Values estimated by a neural network (not simulated directly):

We ran ML-DFT (r2SCAN) on ordered Cs$_{0.5}$K$_{0.5}$SbF$_{6}$ in P-4m2 and found that its isochoric specific heat at 298 K is 0.513 J/(g K).
When CuAgAuIn in F-43m is calculated with ML-DFT (r2SCAN), the states at Fermi level with spin-orbit coupling is 0.256 per eV per atom.
We ran ML-DFT (r2SCAN) on Ge$_{5}$RuO$_{12}$ in Cmmm and found that its mean field temperature is 50 K.
We ran ML-DFT (r2SCAN) on Ba$_{3}$V$_{5}$CrSiSbPd$_{12}$ in Imm2 and found that its reflectance (550 nm) is 50.3 %.
We ran ML-r²SCAN shifted to the HSE06 gap on Ca$_{3}$TeO$_{6}$ in P2$_{1}$/c and found that its refractive index at 589 nm (along c) is 1.84.
When Sc$_{2}$Pt$_{9}$Au in P4/mmm is calculated with ML-DFT (r2SCAN), the elastic constant (C66) is 103.0 GPa.
When La$_{2}$MnGa$_{6}$ in Fm-3m is calculated with ML-DFT (r2SCAN), the hydrostatic bulk modulus is 73 GPa.
We ran ML-DFT (r2SCAN) on La3Mg in P4/mmm and found that its universal anisotropy index is 1.68.
We ran ML-DFT (r2SCAN) on MgTa$_{4}$Ru$_{5}$ in P4/mmm and found that its Curie Weiss temperature is 148 K.
When Mo$_{2}$O$_{3}$(AsO$_{4}$)$_{2}$ in P222 is calculated with ML-DFT (r2SCAN), the mean longitudinal polar phonon is 72.0 meV.
When MnPd3In2 in P4/mmm is calculated with ML-DFT (r2SCAN), the predicted band gap with spin-orbit coupling is 0.00 eV.
When Mg6SeS5 in C2/m is calculated with ML-r²SCAN+rVV10, the gap slope with pressure is 14 meV/GPa.
We ran ML-r²SCAN+rVV10 on AlAs(110) on ScAlN$_{2}$(100) [wurtzite (11-20)] and found that its interface dipole is 1.64 eV.
When BaLa$_{2}$S$_{4}$ in Cccm is calculated with ML-DFT (r2SCAN), the elastic constant (C33) is 88 GPa.
We ran ML-DFT (r2SCAN) on TiAlIrPd$_{8}$Pt$_{3}$ in I-4m2 and found that its interband ε2 (1.25 eV) is 52.8.
When BiSc$_{3}$O$_{6}$ in Pmc2$_{1}$ is calculated with ML-r²SCAN+rVV10, the predicted least direct gap is 3.16 eV.
When P21/m Ir4Si5(001) on Pnnm NiSb2(101) is calculated with ML-r²SCAN+rVV10, the contact potential is -0.14 eV.
When Fe$_{4}$AuGeC$_{2}$ in P-6m2 is calculated with ML-DFT (r2SCAN), the hydrostatic bulk modulus is 169 GPa.
We ran ML-DFT (r2SCAN) on La$_{14}$Ce$_{2}$Y$_{2}$In$_{8}$Cu in P1 and found that its largest spin moment within a sphere is 1.23 μB.
When Er3Si3O10F in P21/c is calculated with ML-DFT (r2SCAN), the cohesive energy is 6.92 eV/atom.
When Mg$_{2}$AlSb(OH)$_{12}$ in P-3 is calculated with ML-r²SCAN+rVV10 shifted to the HSE06 gap, the efficiency of an ideal solar cell 0.5 μm thick by direct absorption is 0.0 %.
We ran ML-DFT (r2SCAN) on InSiTe$_{3}$ in P-31m and found that its strongest infrared line's intensity is 472 km/mol.
When CaLa$_{3}$BeZn$_{3}$As$_{6}$ in P2$_{1}$/c is calculated with ML-DFT (r2SCAN), the zero point energy is 28.6 meV/atom.
We ran ML-r²SCAN+U on BiMnGdO$_{6}$ in P-31c and found that its electron mass (in the ab plane) is 1.01 m_e.
We ran ML-DFT (r2SCAN) on Si$_{5}$Au in Cmmm and found that its universal anisotropy index is 0.97.
When NiGeSe$_{3}$ in C2/m (300 K) is calculated with ML-r²SCAN+rVV10, the tunnelling percent of conductivity is 1.1.
When BaTi3In in P21/m is calculated with ML-DFT (r2SCAN), the permittivity at 633 nm (ε2) is 20.3.
We ran ML-DFT (r2SCAN) on HfAg$_{2}$Zn$_{3}$ in P6/mmm and found that its least unscreened plasma energy over polarisations is 4.21 eV.
We ran ML-DFT (r2SCAN) on ZnGaIr$_{8}$Au$_{6}$ in P4/mmm and found that its reflectance (650 nm) is 67.2 %.
When Ti$_{4}$Ni$_{3}$Cu in P2 is calculated with ML-DFT (r2SCAN), the volume is 13.6 Å³/atom.
When GaPtCu in P-62m is calculated with ML-DFT (r2SCAN), the density is 13.0 g/cm³.
When Ni$_{4}$Ga$_{2}$Si$_{7}$ in C2/m is calculated with ML-DFT (r2SCAN), the elastic constant (C44) is 81.2 GPa.